Task: estimate the ML-r2SCAN+rVV10 result for Ti₅CO₅ [C2/m].
Answer: formation energy -2.71 eV/atom

Task: estimate the ML-r²SCAN result for Y3Pd12Ga [Cmc21].
Answer: formation energy -0.76 eV/atom